The numbers that follow are not calculations or measurements: all are machine-learned estimates of what the specified method would give. Some random noise has been added.

The interface segregation energy that ML-predicted r²SCAN assigns to the LaNi3/Si(111) interface with S on the Si sublattice (remark: an idealized interface) is -2.5 eV.
When P substituting for Ge at the interface of Ge(111) with an overlayer of Pd2Si (remark: an idealized interface) is treated with ML-predicted r²SCAN, the segregation energy (minimum dopant energy over interface sites minus its energy within the semiconductor) is -0.94 eV.
Turning to a Co substitutional adjacent to an interstitial Ti atom in diamond cubic Si, the ML-predicted HSE E_bind for neutral defects (positive means attraction) amounts to 2.6 eV.
Question: For the Cr(110)/YSi(111) stack with B at a coverage of 0.31 ML between the layers (remark: not checked against measurements), what is the relaxed separation energy per unit area in ML-predicted r²SCAN? Answer: 3.3 J/m2.
For an antimony atom occupying a boron lattice site next to an interstitial chromium atom in h-BN (P6$_{3}$/mmc), ML-predicted HSE gives the binding energy E$_{b}$ for neutral defects (energy cost of separating the pair) as about 1.58 eV.
The table lists the ML-predicted HSE vacancy-dopant cluster binding energy (amount by which the neutral cluster lies below all its isolated neutral parts) for the Sn3AlV complex in diamond cubic Si (Fd-3m) as about 3.9 eV.
For a Ba substitutional complexed with a Pt substitutional in elemental silicon-I, the pairing energy (neutral defects, > 0 is attractive) expected from ML-predicted HSE is about 1.7 eV.
